Estimates, from a fitted model

For each compound: ML-estimated bandgap [eV]; ML-estimated melting temperature [K]
Co1.6Mn0.4GeO4 is 3.01 1600
Si(BrO3)4 (space group P-1) is 4.92 510
Rh2SO6 is 2.16 1200
Ba0.8Sr0.2Br2 is 6.21 1100
ScI0.6Br2.4O9 is 4.77 690
InBi2Se4Cl is 1.12 1000
NaGeBiS4 is 1.89 930
ZnS0.98Te0.02 is 3.52 1900
VNClF is 1.56 640
Mg0.3Ca0.7IrO3 is 0.23 1600
Eu4S7 is 1.60 1700
YbNdFe2O6 (space group Pnma) is 1.94 2000
In0.99Al0.01Ag1.75Sb5.75Se11 is 0.95 830
Sr2LaNbO6 is 3.99 2400
TlBr3 is 2.18 430
Dy0.5Bi1.5Se3 is 0.46 1200
AgK(SbSe3)2 is 1.46 740
RbNaLi2Nb6O17 is 3.56 1500
GaAs0.96Bi0.04 (space group F-43m) is 1.12 1300
CsSbO3 is 4.10 1400
CuAg(PSe3)2 is 1.60 760
TeP2Se7 is 1.52 640
Rh3GaO6 is 2.04 1700
Sn0.98Ge0.02S is 1.13 1100